orthorhombic As6 Cu12 Hf1 Nd2 Zr1 (space group Imm2) | ML-r2SCAN | elastic constant (C13): 84 GPa
triclinic Cl3 H14 N2 O8 Pd6 Rb1 (space group P-1) | ML-r2SCAN+rVV10 | elastic constant (C13): 21 GPa
RhTi4S8 (space group R-3m) | ML-r2SCAN | elastic constant (C13): 36 GPa
RbLiUCl6 (space group P-31c) | ML-r2SCAN+rVV10 and HSE06 | elastic constant (C13): 12 GPa
tetragonal Ca8 Sr1 (space group I4/mmm) | ML-r2SCAN | elastic constant (C13): 17 GPa
rhombohedral B2 Ba4 Rh1 Ta1 (space group R-3m) | ML-r2SCAN | elastic constant (C13): 5 GPa
monoclinic Be1 Br4 Fe2 S1 Ta2 (space group Cm) | ML-r2SCAN+rVV10 | elastic constant (C13): 12 GPa
Fe3Sc5O12 (space group C2/m) | ML-r2SCAN+U | elastic constant (C13): 128 GPa